Estimates, from a fitted model

For each compound: ML-estimated index n; ML-estimated total thermal conductivity [W/(cm K)]; ML-estimated band gap [eV]; ML-estimated formation enthalpy [eV/at.]
Fe1.06V0.94O3 is 2.86 0.041 0.74 -2.09
Cs$_{3}$Bi$_{0.3}$Sb$_{1.7}$Br$_{9}$ is 2.20 0.0028 2.45 -1.31
Li$_{2}$MgScH$_{7}$ is 2.06 0.039 3.59 -0.44
Al4Be2Ge2O14Si is 1.66 0.054 7.03 -2.97
Na$_{3}$MnPbCO$_{7}$ is 1.91 0.013 2.01 -1.75
KNaCr$_{2}$O$_{7}$ is 1.84 0.017 2.29 -1.90
AgNaTiO$_{3}$ is 2.20 0.014 2.81 -2.19
Ta$_{0.8}$Nb$_{0.2}$BO$_{4}$ (I4$_{1}$/amd) is 2.20 0.14 4.65 -2.96
BaGa$_{4}$O$_{7}$ is 1.81 0.035 4.60 -2.46
GeC (P63mc) is 2.77 4.4 2.80 0.12
CsSbO$_{3}$ is 1.76 0.025 4.10 -1.84
LiLaI$_{4}$ is 2.11 0.0063 3.93 -1.62
Si$_{0.25}$Ge$_{0.75}$O$_{2}$ is 1.68 0.073 5.74 -2.26
H$_{2}$Ge$_{4}$BrNSeO$_{2}$ is 2.31 0.014 2.61 -0.68
Cs$_{0.85}$Rb$_{0.15}$F is 1.48 0.0061 9.51 -2.87
LiFeCl$_{4}$ is 1.90 0.020 2.49 -1.40